Estimates from a network trained on simulations.

Calculations on Ag2Nb4O11 (space group R-3c) with ML-DFT-r2SCAN yield a hole effective mass m_h* of 5 m0. Calculations on RbKAg2S2 (space group Cm) with ML-r2SCAN+rVV10 yield a hole effective mass m_h* of 0.8 m0. Calculations on Mg2La2CuW2O12 (space group R-3m) with ML-r2SCAN+U yield a hole effective mass m_h* of 5 m0. Calculations on Ga2CuMo2RhS11 (space group P-1) with ML-HSE06 + spin-orbit coupling yield a hole effective mass m_h* of 2.4 m0. Calculations on FrCsFe2Br8 (space group P-1) with ML-r2SCAN+U+rVV10 yield a hole effective mass m_h* of 6 m0. Calculations on CaMgPO3N (space group Pnma) with ML-DFT-r2SCAN yield a hole effective mass m_h* of 2.0 m0. Calculations on Cu2MgGeTe3S (space group Imma) with ML-HSE06 + spin-orbit coupling yield a hole effective mass m_h* of 0.4 m0. Calculations on FeScCl6 (space group C2/c) with ML-r2SCAN+U+rVV10 yield a hole effective mass m_h* of 5 m0. With ML-r2SCAN+rVV10, we obtain for LiAlSiS4 (space group I-4) a hole effective mass m_h* of 2.1 m0. With ML-DFT-r2SCAN, we obtain for RbBaNpO4 (space group I4mm) a hole effective mass m_h* of 3 m0. With ML-r2SCAN+U+rVV10, we obtain for Hg3UTe2Br6 (space group C2/m) a hole effective mass m_h* of 4 m0. Calculations on K3W2Cl9 (space group P63/m) with ML-r2SCAN+U+rVV10 yield a hole effective mass m_h* of 5 m0. Calculations on Cu3AuTiTe4 (space group P-43m) with ML-DFT-r2SCAN yield a hole effective mass m_h* of 0.5 m0. With ML-r2SCAN+U, without spin-orbit coupling, averaged at 300 K, over all directions, we obtain for NaTl3Cu4O4 (space group C2) an average hole effective mass of 1.8 m0. With ML-DFT-r2SCAN, we obtain for SrSnIrO6 (space group P-31c) a hole effective mass m_h* of 4 m0. With ML-DFT-r2SCAN, we obtain for Cu(BiF4)F (space group P4/n) a hole effective mass m_h* of 7 m0. Calculations on Na3LiHf2O6 (space group C2/m) with ML-DFT-r2SCAN yield a hole effective mass m_h* of 3.2 m0. Calculations on Bi(CH3ON)2(HCO2)3 (space group C2) with ML-DFT-r2SCAN yield a hole effective mass m_h* of 4 m0. With ML-DFT-r2SCAN, we obtain for Na2BaCeS4 (space group P2/m) a hole effective mass m_h* of 1.8 m0. With ML-DFT-r2SCAN, we obtain for Cs2Ag2P2O7 (space group C2/m) a hole effective mass m_h* of 4 m0. With ML-r2SCAN+rVV10, we obtain for RbBeZn3As3 (space group P-1) a hole effective mass m_h* of 0.5 m0. With ML-r2SCAN+rVV10, we obtain for SrCd2As2 (space group Pnma) a hole effective mass m_h* of 0.4 m0. With ML-DFT-r2SCAN, we obtain for Ba6Ru2NH12F (space group P4/mnc) a hole effective mass m_h* of 9 m0. With ML-r2SCAN+rVV10, we obtain for KSc3O5 (space group Pnma) a hole effective mass m_h* of 4 m0.